Surrogate-model predictions

crystal & symmetry & system & functional & remark & result \\
\hline
ferroelectric orthorhombic HfO$_{2}$ & - & defect pair of a Zr dopant on a Hf site and an As dopant on a Hf site & estimated HSE06 & shallow levels aren't counted & trap level E$_{t}$ − E$_{v}$ (+1/-1) 3.35 eV \\
wurtzite AlN & P6$_{3}$mc & defect pair of a Li dopant on an Al site and an As dopant on a N site & ML-HSE06 & shallow levels aren't counted & trap level E$_{t}$ − E$_{v}$ (+3/+2) 0.94 eV \\
tetragonal rutile SnO$_{2}$ & - & defect pair of Co at an interstitial site and an Ag dopant on a Sn site & ML-predicted HSE06 & shallow levels aren't counted & trap level E$_{t}$ − E$_{v}$ (+1/0) 1.14 eV \\
HfZrO4 & Pc & Na on Zr's site next to Re on Zr's site, an ordered alloy & surrogate HSE06 & shallow levels aren't counted & trap level E$_{t}$ − E$_{v}$ (-4/-5) 5.31 eV \\
wurtzite GaN & - & defect pair of a vacant N site and a P dopant on a Ga site & ML-estimated HSE06 & shallow levels aren't counted & trap level E$_{t}$ − E$_{v}$ (+2/+1) 1.67 eV \\
zincite (ZnO) & - & defect pair of a Zn self-interstitial and N at an interstitial site & ML-HSE06 & shallow levels aren't counted & trap level E$_{t}$ − E$_{v}$ (+2/+1) 0.39 eV \\
β-Ga$_{2}$O$_{3}$ & C2/m & defect pair of a Ta dopant on a Ga site and a S dopant on an O site & estimated HSE06 & shallow levels aren't counted & trap level E$_{t}$ − E$_{v}$ (+6/+4) 0.76 eV \\
3C-SiC & F-43m & Ge on Si's site next to interstitial Ni & ML-predicted HSE06 & shallow levels aren't counted & trap level E$_{t}$ − E$_{v}$ (+1/0) 0.92 eV \\
InGaZnO$_{4}$ & P2/m & defect pair of a Sc dopant on an In site and a Mg dopant on a Zn site, ordered arrangement of the alloy atoms & ML-predicted HSE06 & shallow levels aren't counted & trap level E$_{t}$ − E$_{v}$ (+1/0) 0.02 eV \\
BN & F$\bar{4}$3m & defect pair of a vacant B site and a Ga dopant on a B site & estimated HSE06 & shallow levels aren't counted & trap level E$_{t}$ − E$_{v}$ (+1/0) 0.09 eV \\
alpha-quartz GeO$_{2}$ & P3$_{1}$21 & defect pair of Na at an interstitial site and a La dopant on a Ge site & surrogate HSE06 & shallow levels aren't counted & trap level E$_{t}$ − E$_{v}$ (+1/0) 1.36 eV \\